# Machine-learning estimates for possibly hypothetical materials

## Mo4Cd (#87)
ML-DFT (r2SCAN) results
resistivity times mean free path: 16.8 ×10⁻¹⁶ Ω m²

## V8Cu7NiAs8 (R-3)
ML-DFT (r2SCAN) results
cohesive energy: 4.18 eV/atom

## CdAs2 (P43212), As vacancy, in the growth that favours it most
ML-r2SCAN with HSE06 band edges results
remark: further charges may be stable
formation energy with Fermi level at valence band top (charge +1): 1.15 eV

## ZrAs2S7 (#70)
ML-hybrid DFT (HSE06) results
predicted band gap with spin-orbit coupling: 2.15 eV